Calculated results with some random noise added

beta-Si3N4, 1NN complex of substitutional B on the Si site with the H_i defect / approximate HSE06 / Fermi-level-dependent binding energy at mid-gap 0.87 eV
hexagonal GaN, In substituting for Ga paired with In substituting for Ga / approximate HSE06 / reaction energy gain for In_Ga(0) + In_Ga(0) → In_Ga–In_Ga(0) -0.18 eV
silicon, complex of Bi replacing a Si atom and Pt substituting for Si / approximate HSE06 / energy lowering upon pairing, Bi_Si(+1) + Pt_Si(-1) → Bi_Si–Pt_Si(0) 0.46 eV
zinc-blende GaAs in F-43m, first-neighbour pair formed by the Zn-on-Ga substitution and substitutional Be on the Ga site / approximate HSE06 / neutral binding energy -0.32 eV
4H-SiC in P63mc, extra, interstitial hydrogen atom beside nitrogen substituting for carbon / approximate HSE06 / charge-conserving binding energy for N_C(+1) + H_i(-1) → N_C–H_i(0) 0.65 eV
zinc-blende GaP in F-43m, substitutional silicon on the gallium sublattice paired with a phosphorus vacancy / approximate HSE06 (remark: Si_Ga–v_P can rearrange into a lower defect; v_P can rearrange into a lower defect) / binding energy of the complex formed via Si_Ga(+1) + v_P(-2) → Si_Ga–v_P(-1) 0.69 eV
HfZrO4 in Pc, Sr_Hf-W_Hf pair, an ordered alloy / approximate HSE06 (remark: some electrons of Sr_Hf–W_Hf(-5) may be the host's own; Sr_Hf–W_Hf(-5) may not be converged; some electrons of W_Hf(-3) may be the host's own) / binding energy of the -5 complex -0.66 eV
α-Al2O3 in R-3c, F occupying one O site with Mg substituting for Al as its nearest neighbour / approximate HSE06 / binding energy for F_O(-1) + Mg_Al(-1) → F_O–Mg_Al(-2) -0.27 eV
SiGe, ordered as zinc blende (the real alloy is random), P in place of one Ge atom paired with an O_i interstitial / approximate HSE06 / binding energy (positive if they attract) (between neutral defects) 0.65 eV
wurtzite AlN in P63mc, nearest-neighbour configuration of a vacant N site and a single Zn atom replacing Al / approximate HSE06 / stabilization energy of the pair in Zn_Al(-1) + v_N(+2) → Zn_Al–v_N(+1) 1.68 eV
monoclinic HfO2, N_O-Si_Hf pair / approximate HSE06 (remark: some electrons of N_O–Si_Hf(-3) may be the host's own; some electrons of Si_Hf(-2) may be the host's own) / pair binding energy (N_O(-1) + Si_Hf(-2) → N_O–Si_Hf(-3)) -0.48 eV
InGaZnO4 in P2/m, nearest-neighbour configuration of one F atom in place of a host O atom and substitutional Hf on the In site, an ordered alloy / approximate HSE06 / binding energy evaluated at the valence band's top -0.28 eV
rutile GeO2 in P42/mnm, Ge vacancy beside a Si_Ge substitution / approximate HSE06 (remark: the host may rearrange around Si_Ge–v_Ge(0); Si_Ge–v_Ge can rearrange into a lower defect; v_Ge(0) can rearrange into a lower defect; the host may rearrange around v_Ge(0); v_Ge can rearrange into a lower defect) / binding energy (positive if they attract) (between neutral defects) -0.03 eV
α-quartz SiO2 in P3221, F interstitial in the first coordination shell of Hf on the Si sublattice / approximate HSE06 (remark: Hf_Si–F_i(+1) can rearrange into a lower defect; Hf_Si–F_i can rearrange into a lower defect; the host may rearrange around Hf_Si–F_i(+1); F_i(+1) can rearrange into a lower defect; F_i can rearrange into a lower defect) / binding energy (attraction positive) for Hf_Si(0) + F_i(+1) → Hf_Si–F_i(+1) 0.42 eV
hexagonal La2O3, empty La lattice site as a nearest neighbour of the V_O defect / approximate HSE06 / binding energy (positive if they attract) (v_La(-3) + v_O(0) → v_La–v_O(-3)) -0.32 eV
beta-Ga2O3 in C2/m, Zn replacing a Ga atom paired with Zn replacing a Ga atom / approximate HSE06 / binding energy (positive if they attract) (Fermi level at the conduction band's bottom) -0.32 eV
m-ZrO2, O at an interstitial site with a single O interstitial as its nearest neighbour / approximate HSE06 / defect-pair binding energy for O_i(-2) + O_i(0) → O_i–O_i(-2) -0.08 eV
diamond-cubic Ge, P_Ge-P_Ge complex / approximate HSE06 / fixed-charge binding energy (q = +1) -0.13 eV
wurtzite ZnO in P63mc, single Li interstitial and N occupying one O site on neighbouring sites / approximate HSE06 / complex binding energy for total charge 0 0.55 eV
zircon-type HfSiO4, La in place of one Hf atom paired with Y substituting for Hf / approximate HSE06 / binding energy for all-neutral constituents 0.1 eV
anatase TiO2 in I41/amd, F replacing an O atom next to Nb replacing a Ti atom / approximate HSE06 / binding energy (positive if they attract) (between neutral defects) -0.09 eV